{"compound": "Ti₃YCu₂", "space_group": "P4/mmm", "method": "ML-r2SCAN", "electronic density of states at the Fermi level N(EF) [per eV per atom]": 0.75}
{"compound": "Th₃Sn₂S₃", "space_group": "I4/mmm", "method": "ML-r2SCAN+rVV10", "cohesive energy Ec including the spin-orbit interaction [eV/atom]": 5.80}